Machine-learning estimates, not calculations

With ML-HSE06, we obtain for a silicon-on-gallium substitution neighboring vanadium in an interstitial position in GaN (remark: shallow levels aren't counted) a transition level below conduction band (+1/0) of 0.05 eV.
Calculations on F substituting for P next to a H interstitial in zinc-blende GaP with ML-predicted HSE06 (remark: shallow levels aren't counted) yield a CBM-referenced depth of ε(+1/0) of 0.72 eV.
With ML-estimated HSE06, we obtain for a single N interstitial with the K_i defect as its nearest neighbour in diamond (C) (remark: shallow levels aren't counted) a +2/+1 level below the conduction band minimum of 5.22 eV.
With ML-HSE06, we obtain for the nearest-neighbour configuration of Zn substituting for Al and one Fe atom in place of a host Al atom in alpha-Al2O3 (remark: shallow levels aren't counted) a +2/+1 thermodynamic level below the CBM of 7.91 eV.
Calculations on Si-site vanadium paired with C-site Sc in 4H-SiC with ML-predicted hybrid DFT (HSE06) (remark: shallow levels aren't counted) yield a donor ionization energy (+/0) of 2.01 eV.
With estimated HSE06, we obtain for the Mn_Al-Ti_Al complex in 2H-AlN (remark: shallow levels aren't counted) a CBM-referenced depth of ε(+1/0) of 3.91 eV.
Calculations on the Ba_Hf substitutional defect paired with one Y atom in place of a host Hf atom at nearest-neighbour distance in ferroelectric orthorhombic HfO2 with surrogate HSE06 (remark: shallow levels aren't counted) yield a ε(+1/0) measured down from the conduction band edge of 5.47 eV.
With ML-estimated HSE06, we obtain for the C_O-Y_Hf pair in hafnon, HfSiO4 (remark: shallow levels aren't counted) a transition level below conduction band (0/-1) of 3.88 eV.